# Estimates from a network trained on simulations for materials that may not exist (not simulated directly)

Calculations on Ga on Y's site in YGaO3 in R-3c with ML-r²SCAN with HSE06 band edges (remark: further charges may be stable) yield a transition level above valence band (0/-1) of 4.68 eV.
Calculations on nitrogen at the sulfur position in Zn$_3$MgS$_4$ in I$\bar{4}$2m with ML-hybrid DFT (HSE06) (remark: further charges may be stable) yield a transition level above valence band (0/-1) of 0.64 eV.